Estimated by a model fitted to DFT

1. Ru5Si3(010)/aluminum diboride (0001): surrogate r²SCAN+rVV10 work per unit area to separate the interface into two free surfaces 4.2 J/m^2
2. radium(110)/copper aluminum disulfide (101): surrogate r²SCAN+rVV10 (remark: this method failed a lab check: work of separation) work per unit area to separate the interface into two free surfaces 1 J/m^2
3. aluminum(111)/titanium nitride (100): surrogate r²SCAN+rVV10 work per unit area to separate the interface into two free surfaces 1.2 J/m^2
4. Mo3Ge(110)/calcium chromate (101): surrogate r²SCAN+rVV10 (remark: this method failed a lab check: work of separation) work per unit area to separate the interface into two free surfaces 2.3 J/m^2
5. niobium pentoxide (111)/magnesium bromide (0001): surrogate r²SCAN+rVV10 work per unit area to separate the interface into two free surfaces 0.3 J/m^2
6. Pt2B(10-10)/Ti3AlC(111): surrogate r²SCAN+rVV10 work per unit area to separate the interface into two free surfaces 5 J/m^2
7. ditungsten boride (211)/Pd3Te2(010): surrogate r²SCAN+rVV10 work per unit area to separate the interface into two free surfaces 3.3 J/m^2
8. titanium disilicide (001) (Cmcm)/potassium zinc fluoride (110): surrogate r²SCAN+rVV10 (remark: this method failed a lab check: work of separation) work per unit area to separate the interface into two free surfaces 0.9 J/m^2
9. niobium monoxide (100)/cadmium telluride (100): surrogate r²SCAN+rVV10 (remark: this method failed a lab check: work of separation) work per unit area to separate the interface into two free surfaces 1.7 J/m^2
10. AlGaN2(010) [wurtzite (10-10)]/platinum disulfide (0001): surrogate r²SCAN+rVV10 work per unit area to separate the interface into two free surfaces 0.5 J/m^2
11. Cu(111) on N-ended TaN(11−21) (ε-TaN structure): surrogate r²SCAN+rVV10 (remark: this method has passed no lab check, and failed one on pairs that react) reversible work per unit area to separate the interface into two free surfaces 2.4 J/m^2
12. Fm-3m ScB12(110) on P-43m Cu3TaS4(110): surrogate r²SCAN+rVV10 (remark: this method failed a lab check: work of separation) work per unit area to separate the interface into two free surfaces 1.7 J/m^2
13. platinum(110)/rubidium iodate (11-20): surrogate r²SCAN+rVV10 (remark: this method failed a lab check: work of separation) work per unit area to separate the interface into two free surfaces 0.9 J/m^2
14. Pm-3m Ni3Si(111) on P6/mmm YCu5(0001): surrogate r²SCAN+rVV10 work per unit area to separate the interface into two free surfaces 3.8 J/m^2
15. beryllium oxide (10-10)/sodium iodide (100): surrogate r²SCAN+rVV10 work per unit area to separate the interface into two free surfaces 0.6 J/m^2
16. potassium bromide (001)–antimony(0001) interface: surrogate r²SCAN+rVV10 (remark: this method failed a lab check: a work of adhesion's change between two substrates) reversible work per unit area to separate the interface into two free surfaces 0.2 J/m^2